Estimates for ideal, clean interfaces

formula; theory; separation work [J/m2]
V₃Ge(111) (Pm3̄n) on a Hf(101̄1) (P6₃/mmc) substrate; ML-predicted r2SCAN+rVV10; 4.11